Estimates, from a fitted model

RT ML-estimated C12 of RbTlSO4: 17.0 GPa